Estimates for ideal, clean interfaces

Zr5Te4(110)/LiC(112) interface; ML-predicted r2SCAN+rVV10 (remark: this method failed a lab check: work of separation); work of separation: 0.82 J/m²
Al3Sc(111) on Ta2O5(110) (B-type pentoxide structure); ML-predicted r2SCAN+rVV10 (remark: this method failed a lab check: a work of adhesion's change between two substrates); work of separation: 1.35 J/m²
I4/mcm Hf2Ge(112) on P21/m HfS3(001); ML-predicted r2SCAN+rVV10 (remark: this method failed a lab check: work of separation); work of separation: 2.31 J/m²
Ag(110)/V3Sn(100) interface; ML-predicted r2SCAN+rVV10; work of separation: 2.54 J/m²
Ag(100)/ZrTe(11-20) interface; ML-predicted r2SCAN+rVV10; work of separation: 1.39 J/m²
Ca(111) on TaC(001) (rock salt structure); ML-predicted r2SCAN+rVV10 (remark: this method has passed no lab check, and failed one on pairs that react); work of separation: 1.88 J/m²
PtSb(10-10)/Ta2Se3(10-1) interface; ML-predicted r2SCAN+rVV10; work of separation: 0.54 J/m²
Nb3Se4(10-10)/CsBr(110) interface; ML-predicted r2SCAN+rVV10 (remark: this method failed a lab check: work of separation); work of separation: 0.7 J/m²
Fm-3m YSe(100) on Pm-3m BaZrO3(100); ML-predicted r2SCAN+rVV10 (remark: this method failed a lab check: work of separation); work of separation: 1.29 J/m²
Fm-3m LaH2(110) on I-42d ZnCN2(110); ML-predicted r2SCAN+rVV10 (remark: this method failed a lab check: work of separation); work of separation: 1.2 J/m²
Pm-3m MgAg(100) on Pnma BaCl2(001); ML-predicted r2SCAN+rVV10 (remark: this method failed a lab check: work of separation); work of separation: 0.43 J/m²
K(110) on RhSi(110) (FeSi structure); ML-predicted r2SCAN+rVV10 (remark: this method has passed no lab check, and failed one on pairs that react); work of separation: 1.28 J/m²
MgTe(10-10)/RbDyS2(11-20) interface; ML-predicted r2SCAN+rVV10; work of separation: 0.63 J/m²
4H SiC(11-20)/FeP2(010) interface; ML-predicted r2SCAN+rVV10; work of separation: 3.07 J/m²
VH2(111)/PrB6(111) interface; ML-predicted r2SCAN+rVV10; work of separation: 2.23 J/m²
SrTl(110)/Os(10-10) interface; ML-predicted r2SCAN+rVV10; work of separation: 2.74 J/m²
P4/nmm Ta2Se(001) on Im-3m Li(100); ML-predicted r2SCAN+rVV10; work of separation: 1.04 J/m²
HoTe(100)/NdGa2(0001) interface; ML-predicted r2SCAN+rVV10; work of separation: 1.58 J/m²
hexagonal La(0001)/Pd(100) interface; ML-predicted r2SCAN+rVV10; work of separation: 4.33 J/m²
R32 Ni3S2(01-12) on F-43m Li2AgSb(110); ML-predicted r2SCAN+rVV10 (remark: this method failed a lab check: work of separation); work of separation: 1.48 J/m²
F-43m InSb(111)A on P63/m PrBr3(10-10); ML-predicted r2SCAN+rVV10; work of separation: 0.29 J/m²
Cmcm FeAl6(111) on Pnma TiSi(210); ML-predicted r2SCAN+rVV10; work of separation: 2.62 J/m²
BaAl2O4(0001)/ScAlN2(100) [wurtzite (11-20)] interface; ML-predicted r2SCAN+rVV10; work of separation: 2.29 J/m²
Be(0001)/fcc Co(100) interface; ML-predicted r2SCAN+rVV10; work of separation: 4.52 J/m²
ZnF2(100)/Cu3VSe4(110) interface; ML-predicted r2SCAN+rVV10; work of separation: 0.58 J/m²
V8N(100)/PdAs2(100) interface; ML-predicted r2SCAN+rVV10; work of separation: 3.65 J/m²
LiPb(10-11)/Bi2SiO5(100) interface; ML-predicted r2SCAN+rVV10 (remark: this method failed a lab check: work of separation); work of separation: 1.74 J/m²
I4/m Zr5Te4(110) on Pm-3m RuAl(110); ML-predicted r2SCAN+rVV10; work of separation: 1.98 J/m²
P6222 NbGe2(0001) on Fm-3m Ir(111); ML-predicted r2SCAN+rVV10; work of separation: 4.44 J/m²
Gd2BiO2(001)/Ta2AlC(0001) interface; ML-predicted r2SCAN+rVV10; work of separation: 3.35 J/m²
rhombohedral Ga2O3(10-11)/SrCaSi(100) interface; ML-predicted r2SCAN+rVV10; work of separation: 2.33 J/m²
BiFeO3(11-20)/Ca3WO6(010) interface; ML-predicted r2SCAN+rVV10; work of separation: 2.55 J/m²